Neural-network predictions for real and hypothetical materials (not simulated directly):

crystal  symmetry  system  method  result
C4H8Cl2CuN2O4  C2/c  -  ML-DFT-HSE06  estimated band gap 3.6 eV
La7Ir4Pd  Cm  (110) surface  ML-DFT-r2SCAN  work function 2.6 eV